Approximate values from a learned model (not calculations).

Formula, Space group, Case, Functional, Electron work function [eV]
Al₄SiC₂, Pm, (101̄) face, ML-r2SCAN meta-GGA, 3.98